# Properties predicted by machine learning (not simulated directly)

compound	functional	remark	ideal work of separation [J/m^2]
Fm-3m GeTe(100) on Pca21 CoAsS(010), fit 3	ML-r²SCAN+rVV10	this method failed a lab check	0.87
F-43m GaAs(111)B with a P21/c MoO2(10-1) overlayer	ML-r²SCAN+rVV10	this method failed a lab check	0.84
P212121 ZnO2H2(001) with a P31c Ge3N4(10-10) overlayer	ML-r²SCAN+rVV10	this method failed a lab check	1.90
P-421m BaSe3(101) with an Imm2 SrSi6N8(100) overlayer, fit 2	ML-r²SCAN+rVV10	this method failed a lab check	1.10
P63mc ZnO(11-20) with a P-31m BaSb2O6(11-20) overlayer	ML-r²SCAN+rVV10	this method failed a lab check	1.42
R-3c GaF3(10-11) with a P42/mnm SnO2(100) overlayer, fit 2	ML-r²SCAN+rVV10	this method failed a lab check	1.64
Fm-3m CaS(100) on Im-3 CoSb3(110)	ML-r²SCAN+rVV10	this method failed a lab check	0.58
Fd-3m Ge(110) with a Pnma SrRuO3(101) overlayer, fit 2	ML-r²SCAN+rVV10	this method failed a lab check	2.05
P63mc AlN(10-10) with an I4/mcm CuAl2(110) overlayer	ML-r²SCAN+rVV10	this method failed a lab check	2.10
Immm Na2PtO2(001) on P42/mnm MgSb2O6(001), fit 3	ML-r²SCAN+rVV10	this method failed a lab check	1.87
P63/mmc CuScO2(10-10) on P6/mmm ThIr5(0001), fit 2	ML-r²SCAN+rVV10	this method failed a lab check	2.16
P63mc InN(0001)B on Pm-3n Nb3Pt(111)	ML-r²SCAN+rVV10	this method failed a lab check	4.42
Cmc21 BaMgF4(010) with a Pnma MoO3(100) overlayer	ML-r²SCAN+rVV10	this method failed a lab check	0.23
Pm-3n W(110) on R-3m BaSiF6(10-10)	ML-r²SCAN+rVV10	this method failed a lab check	0.66
I-42d ZnGeAs2(110) on Imma MgB7(010)	ML-r²SCAN+rVV10	this method failed a lab check	1.94
P42/mnm MoO2(101) on Pnma LaFeO3(110)	ML-r²SCAN+rVV10	this method failed a lab check	1.94
Im-3m Fe(110) with a P63/m Nb3S4(10-10) overlayer	ML-r²SCAN+rVV10	this method failed a lab check	2.24
R-3c AlF3(01-12) with a P4/mmm TiAlN2(001) [rock salt (100)] overlayer	ML-r²SCAN+rVV10	this method failed a lab check	1.09
P4/nmm SrTiN2(001) with an Ia-3 In2O3(110) overlayer	ML-r²SCAN+rVV10	this method failed a lab check	1.83
Fd-3m ScNi2(111) on P42/mcm AgTaF6(001)	ML-r²SCAN+rVV10	this method failed a lab check	2.58
I4/mcm Co2B(110) with a R-3c AlF3(01-12) overlayer	ML-r²SCAN+rVV10	this method failed a lab check	0.83
Pm-3m TmIn3(100) with a Pm-3m ScPd3(111) overlayer	ML-r²SCAN+rVV10	this method failed a lab check	2.93
C2/m Sb2AsS2(20-1) with a R-3m Ba3As2O8(0001) overlayer	ML-r²SCAN+rVV10	this method failed a lab check	0.37
P42/mnm IrO2(100) on Fm-3m Pt(110)	ML-r²SCAN+rVV10	this method failed a lab check	2.60